Estimated by a model fitted to DFT

formula & method & remark & work of separation W$_{sep}$ [J m⁻²] \\
\hline
I4/mcm Fe2B(001) on Fm-3m K2PtCl6(100) & ML-r2SCAN+rVV10 & this method failed a lab check: work of separation & 0.4 \\
Li(110)/Co-terminated CoSi(111) (FeSi structure) interface & ML-r2SCAN+rVV10 & this method has passed no lab check, and failed one on pairs that react & 2.3 \\
trigonal Ag$_{2}$BaS$_{2}$(10$\bar{1}$1)/tetragonal SrMoO$_{4}$(101) stack & ML-r2SCAN+rVV10 & - & 0.6 \\
hexagonal YB$_{2}$(10$\bar{1}$1)/fluorite-type DyH$_{2}$(111) stack & ML-r2SCAN+rVV10 & - & 1.8 \\
Au(111)/TaN-terminated Ta$_{2}$N(10$\bar{1}$1) (ε-Fe2N structure) interface & ML-r2SCAN+rVV10 & this method has passed no lab check, and failed one on pairs that react & 2.5 \\
tetragonal Ta$_{2}$Si(101)/tetragonal AgInSe$_{2}$(101) stack & ML-r2SCAN+rVV10 & this method failed a lab check: work of separation & 2 \\
Im-3m Nb(110) on P6/mmm BaAg5(11-21) & ML-r2SCAN+rVV10 & - & 2.3 \\
tetragonal Mo$_{5}$Si$_{3}$(110)/tetragonal Cu$_{2}$ZnSiTe$_{4}$(110) stack & ML-r2SCAN+rVV10 & this method failed a lab check: work of separation & 2.1 \\
Cmcm Pd3S(001) on P42/mnm TiO2(110) & ML-r2SCAN+rVV10 & this method failed a lab check: work of separation & 0.9 \\
orthorhombic Cu$_{2}$SnTe$_{3}$(010)/tetragonal AlInAs$_{2}$(112) [zincblende (110)] stack & ML-r2SCAN+rVV10 & this method failed a lab check: work of separation & 1.1 \\
P63/mmc Ru(10-10) on Pm-3m YPt3(100) & ML-r2SCAN+rVV10 & - & 4.6 \\
Pm-3m CsPbBr3(110) on P-4m2 InGaAs2(112) [zincblende (110)] & ML-r2SCAN+rVV10 & - & 0.5 \\
Pm-3m AuZn(110) on P-3m1 Pr2O3(0001) & ML-r2SCAN+rVV10 & this method failed a lab check: work of separation & 1.2 \\
tetragonal Nb$_{3}$Si(100)/HfO$_{2}$(010) (Pbca) stack & ML-r2SCAN+rVV10 & this method failed a lab check: work of separation & 2.8 \\
Pm-3n V3Ge(110) on Pm-3m LuMg(111) & ML-r2SCAN+rVV10 & - & 3.3 \\
hexagonal GaN(11$\bar{2}$0)/hexagonal MoS$_{2}$(0001) stack & ML-r2SCAN+rVV10 & - & 0.3 \\